ScIn5S4 [P2/m, #10]
functional: ML-r2SCAN+rVV10
formation enthalpy: -0.85 eV atom⁻¹